Output of a DFT surrogate for materials that may not exist.

In0.5625Al0.4375As/AlAs on GaSb(001) by ML-HSE06 + SOC (remark: this method failed a lab check) => conduction band offset ΔE_c (positive if lower in In0.5625Al0.4375As) 0.25 eV
Li2UZr2Se6 (space group C2/m) by ML-r²SCAN+rVV10 => heat of formation -1.55 eV/atom
ScAs(100) covered by Ta2C(01-11) by ML-r²SCAN+rVV10 (remark: this method failed a lab check) => W_sep 2.19 J/m2
LaPb3 on CdZnTe2(001) by ML-r²SCAN => interface energy E_int -0.46 J/m2
Ca5VP4 (space group R-3m, no. 166), v_Ca by ML-HSE06 (remark: further charges may be stable) => charge-state transition level (-/0) referenced to the VBM 0.34 eV
(10-1)-oriented Ba4Mg3Cu2B6O18 surface (space group P21, no. 4), from the bulk band edges by ML-r²SCAN => ionization energy 4.74 eV
bilayer YI3 by ML-r²SCAN+rVV10 (remark: this method failed a lab check) => work of separation W_sep 0.171 J/m2
Hf8Fe4N7O2 (space group C2/c) by ML-r²SCAN => ρ(300 K) 85 uOhm cm
Y5ZrNi6 (space group Immm, no. 71) by ML-r²SCAN => ω_p 4.66 eV
glassy SiNbCaBOxNy (Si:Nb:Ca:B = 70:13:12:5, O:N = 54:46) by ML-r²SCAN+rVV10 (remark: a learned potential made the glass) => formation energy E_f -2.07 eV/atom
YAgGe (space group F-43m, no. 216), 300 K by ML-r²SCAN => k_L (no isotope scattering) 4.6 W m⁻¹ K⁻¹
Ho2O2Se(0001) covered by monoclinic ZrO2(11-1) by ML-r²SCAN+rVV10 (remark: this method failed a lab check) => W_sep 2.36 J/m2
amorphous Ge22As25Sb6Te47 by an ML model of a learned potential => mass per unit volume 5.27 g/cm3
Ca3PN(100)/Sr2Si(001) stack by ML-r²SCAN+rVV10 with HSE06 band edges => valence band offset ΔE_v (positive if lower in Sr2Si) -0.34 eV
(110)-oriented ThAu2 surface (space group Cmmm, no. 65) by ML-GGA-PBEsol => work function φ 4.00 eV
BaCd2Au9 (space group R-3m, no. 166) by ML-r²SCAN => G-modulus 18.4 GPa